# Values estimated by a neural network for materials that may not exist

Q: What does ML-r2SCAN+U+rVV10 give for the radium zirconium oxide RaZrO<sub>3</sub> [C2/m]?
A: The bulk modulus B is 107 GPa.